crystal; space group; method; remark; pressure coefficient of the band gap dE_g/dP [meV/GPa]
DyBi2O4F; P4/mmm; ML-DFT-r2SCAN; 4f levels left out; -19
Ga1 Ni1 Te7 Y3; Cmce; ML-DFT-r2SCAN; -; -44
Ag2 S4 Si1 Zn1; Pbcm; ML-DFT-r2SCAN; -; 47
Cr1 Mg2 N3; C2/c; ML-DFT-r2SCAN; -; -2